At the ML-r2SCAN+rVV10 level, a Zr(0001) coating on NbB(111) (CrB type) (remark: this method failed a lab check) shows an ideal work of separation (W$_{sep}$) of 4.3 J m⁻².
According to ML-r2SCAN+rVV10, a Fe(110) coating on Al-terminated Ti$_3$AlC$_2$(0001) (312 MAX type) (remark: this method failed a lab check) has an ideal work of separation (W$_{sep}$) of 3.9 J m⁻².